Surrogate-model predictions for possibly hypothetical materials (not simulated directly)

Q: What does ML-r2SCAN and r2SCAN+rVV10 give for SbCl3F2 in I-4, no. 82?
A: The electronic part of the relative permittivity (εel) is 2.65.

Q: What does ML-r2SCAN give for Sr6MoWO12 in P3, no. 143?
A: The static εr is 16.1.

Task: estimate the ML-r2SCAN result for Sc2CdGeMg2O2 in C2, no. 5.
Answer: shear modulus of elasticity 43.3 GPa

Task: estimate the ML-r2SCAN result for La3Si on amorphous Al2O3 (remark: a learned potential made the glass; this method failed a lab check).
Answer: metal gate effective work function 3.33 eV

Q: What does ML-r2SCAN give for Co5Cu2Au3O10 in P63/mmc, no. 194?
A: The bulk elastic modulus is 208 GPa.

Q: What does ML-r2SCAN with HSE06 band edges give for Sc2Sb/ZnO (0001) (remark: this method failed a lab check)?
A: The n-SBH is -0.45 eV.

Task: estimate the ML-r2SCAN+rVV10 with HSE06 band edges result for Fd-3m C(110) on P4/nmm ThOS(001).
Answer: valence band discontinuity ΔEv (positive if higher in C) 0.51 eV

Q: What does an ML model of a learned potential give for a-Ga23Se28S49 (at.%)?
A: The mass density (ρ) is 3.34 g/cc.

Task: estimate the ML-r2SCAN result for the (11-3) surface of La5TiB8O2 in P2/m.
Answer: γ_surf 1.15 J/m2

Task: estimate the ML-r2SCAN+U+rVV10 result for FeOs2(CS)6Cl6·8H2O in P-1, no. 2.
Answer: electron band mass 14.6 mₑ

Task: estimate the ML-r2SCAN result for LaSiF7 in P21/c, no. 14 (remark: without LO-TO splitting).
Answer: highest phonon wavenumber at q = 0 (without LO–TO splitting) 783 cm⁻¹

Q: What does ML-r2SCAN+rVV10 give for a-Ge51Se23S26 (at.%) (remark: a learned potential made the glass)?
A: The formation energy is -0.13 eV atom⁻¹.